Estimates, from a fitted model

Cr6GeNi2O12 has an ML-estimated formation enthalpy of approximately -2.1 eV/atom. CaZr0.64Mn0.36O3 has an ML-estimated zero-frequency dielectric constant of approximately 15.4. the sodium iron sulfide Na6Fe2S5 has an ML-estimated band gap E_g of approximately 1.53 eV. the europium scandium oxide Eu3ScO (Pm-3m, #221) has an ML-estimated lattice constant a of approximately 4.325 Å.